Machine-learning estimates, not calculations

Compound  Symmetry  Case  Functional  Result
diamond cubic Si  Fd-3m  Ag on Si's site next to interstitial Cu  ML-predicted HSE06  E_bind (Ag_Si⁰ + Cuᵢ⁺ ⇌ (Ag_Si–Cuᵢ)⁺, positive = bound) 0.61 eV
monoclinic HfO2  P21/c  interstitial Cu next to interstitial H  surrogate HSE06  E_bind (Cuᵢ⁺ + Hᵢ⁻ ⇌ (Cuᵢ–Hᵢ)⁰, positive = bound) 0.84 eV
h-BN  P63/mmc  Na on B's site next to Na on B's site  ML-predicted HSE06  E_bind (Na_B⁰ + Na_B⁰ ⇌ (Na_B–Na_B)⁰, positive = bound) 2.98 eV
bixbyite In2O3  Ia-3  S on O's site next to interstitial K  ML-HSE06  E_bind (neutral pair from neutral constituents, positive = bound) 0.05 eV
alpha-Al₂O₃  -  defect pair of interstitial vanadium and an O-site vacancy  ML-HSE06  E_bind (V_O⁰ + vanadiumᵢ⁻ ⇌ (V_O–vanadiumᵢ)⁻, positive = bound) 2.69 eV
AlN  -  Hf_Al-As_N  ML-predicted HSE06  E_bind (As_N⁰ + Hf_Al⁰ ⇌ (As_N–Hf_Al)⁰, positive = bound) 0.42 eV
low quartz (SiO₂)  -  Feᵢ-C_O  ML-estimated HSE06  E_bind (C_O²⁻ + Feᵢ⁰ ⇌ (C_O–Feᵢ)²⁻, positive = bound) 0.96 eV
wurtzite GaN  P63mc  Hf on Ga's site next to Hf on Ga's site  ML-HSE06  E_bind (Hf_Ga⁺ + Hf_Ga⁺ + e⁻ ⇌ (Hf_Ga–Hf_Ga)⁺, positive = bound) -0.17 eV